crystal & symmetry & method & result \\
\hline
lithium thioindate (LiInS2) & I-42d & ML-DFT-r2SCAN & electronic permittivity by r2SCAN 4.61 \\
zirconium pyrophosphate (ZrP2O7) & C2/c & ML-r2SCAN+U and HSE06 & electronic permittivity 2.80 \\